Sr3Zn2O5 in Ccce was studied in ML-r²SCAN, where its ε_s equals 15.2.

Within ML-r²SCAN, Ba9Dy4B2O18 in P1 is found to have an ε_s of 20.9.

magnesium silicon nitride in Pna21 was studied in ML-r²SCAN, where its ε_s equals 8.3.

RbSrVF6 in Imma was studied in ML-r2SCAN+U and HSE06, where its ε_s equals 7.7.

Mg4HgS5 in P3m1 was studied in ML-HSEsol, where its ε_s equals 7.9.

Sr3CaBi2CO9 in P2 was studied in ML-r²SCAN, where its ε_s equals 18.5.

KRbBr3 in P-3 was studied in ML-r2SCAN and r2SCAN+rVV10, where its ε_s equals 6.39.

Within ML-r²SCAN, Ag8SeCl6 in R-3 is found to have an ε_s of 11.5.

Within ML-r²SCAN, GaBP2 in P-4m2 is found to have an ε_s of 11.0.

Sn2TeS in R3m was studied in ML-r2SCAN and r2SCAN+rVV10, where its ε_s equals 29.9.

Within ML-r²SCAN, ReSi7O16 in P1 is found to have an ε_s of 4.62.

Within ML-r²SCAN, Na2Ca2MgSb2P14 in Cmc21 is found to have an ε_s of 13.9.

Sr3VAgSn3F18 in Imm2 was studied in ML-r²SCAN, where its ε_s equals 15.5.

bismuth phosphate in Pnc2 was studied in ML-r2SCAN+U and HSE06, where its ε_s equals 26.8.

Within ML-r²SCAN, HZO in I41/a is found to have an ε_s of 59.6.

Within ML-r²SCAN, Sr3Mg4Zr4O15 in Fddd is found to have an ε_s of 20.0.

Within ML-r²SCAN, C20H13ClO3 in P-1 is found to have an ε_s of 4.06.

Within ML-r²SCAN, rubidium tetrafluoroborate in Pnma is found to have an ε_s of 4.82.

Within ML-r²SCAN, Ag2ZnSiTe3S in Cm is found to have an ε_s of 11.4.

Ba2SnSb6O13 in Fmm2 was studied in ML-r²SCAN, where its ε_s equals 16.6.

Within ML-r2SCAN and r2SCAN+rVV10, BaBi2S4 in Pmna is found to have an ε_s of 37.4.

Within ML-r²SCAN, Na2LaReN4 in Pmn21 is found to have an ε_s of 10.8.

LiMg2AlS4 in I-4 was studied in ML-r²SCAN, where its ε_s equals 6.36.